# Surrogate-model predictions for possibly hypothetical materials

Calculations on rhombohedral Dy4Co14Sn5Ge4B6 [R3] with ML-r2SCAN yield a plasma frequency of 1.57 eV.
Calculations on orthorhombic Zr2YSn4 [Amm2] with ML-r2SCAN yield a plasma frequency of 2.87 eV.